Estimated by a model fitted to DFT

When P-6m2 TaN(10-10) on Pm-3m YB6(111) is calculated with surrogate r2SCAN+rVV10, the work of separation per unit area is 1.71 J m-2.